Neural-network predictions for materials that may not exist (not first-principles results).

compound & symmetry & system & theory & remark & result \\
\hline
NaRu2Sb & R3m & (10-11) surface & ML-r2SCAN & - & work function Φ 3.59 eV \\
Ir3Mg on amorphous HfSiO4, with 4.5 O/nm² at the interface & - & - & ML-r2SCAN & a learned potential made the glass; this method failed a lab check & effective metal work function 4.80 eV \\
Pd2Au3In3 & I23 & - & ML-r²SCAN+rVV10 & - & bulk elastic modulus 128 GPa \\
Mn3(Cr2O7)2 & P21/c & - & ML-r²SCAN+U & - & estimated bandgap 0.00 eV \\
Cs2Pd2Hg (10-17) & R-3m & - & ML-r²SCAN+rVV10 & - & surface energy γ 0.30 J/m² \\
Cs2K2TeO5 & P4_2/mnm & - & ML-r2SCAN & - & electron effective mass m* 0.53 m0 \\
Cs2SeCl4 & I4/mmm & - & ML-r²SCAN+rVV10 & - & valence-band hole effective mass 16.4 m0 \\
Ca3B2P4 & C2/c & B antisite on the Ca site & ML-r²SCAN with HSE06 band edges & further charges may be stable & (0/-1) CTL above the VBM 1.07 eV \\
Co2Cu2Se3SO16 & P-62m & - & ML-HSE06 & - & electronic contribution to the dielectric constant 3.55 \\
K2BC3N3 & Fdd2 & (010) surface & ML-r2SCAN & - & IP 4.04 eV \\
Be/CdS(000-1) Schottky contact & - & - & ML-r2SCAN & - & energy per unit interface area 0.82 J/m² \\
CaMgAsCl & P-3m1 & - & ML-HSE06 & - & estimated bandgap 2.57 eV \\
KNa2BiS5 & Pc & at T = 300 K & ML-r2SCAN & - & lattice contribution to thermal conductivity in the isotopically pure limit 0.56 W/m-K \\
a-(WO3)0.48(MgO)0.42(TiO2)0.1 & - & - & ML-r²SCAN with HSE06's shift & a learned potential made the glass; this method failed a lab check & estimated Tauc gap energy E_T 4.33 eV \\
PrAuGa3 (110) & I4mm & - & ML-RPBE & - & H adsorption energy (RPBE) -0.04 eV \\
ScWC2 & Fd-3m & Sc migration by the vacancy mechanism, path: the easiest & ML-r²SCAN on a learned potential's paths & - & activation energy for migration 3.10 eV \\